Compound; Symmetry; System; Method; Surface energy σ [J/m²]
ScTaAl; Cmcm, No. 63; (101)-oriented surface; ML-r2SCAN; 1.87
ZrTi₂Pd₂; C2/m, No. 12; (100)-oriented surface; ML-r2SCAN; 1.80
Ag₂GaScSe₄; I-42m, No. 121; (102)-oriented surface; ML-r2SCAN; 0.36
ScTi₄C₆; Cmcm, No. 63; (011)-oriented surface; ML-r2SCAN; 2.15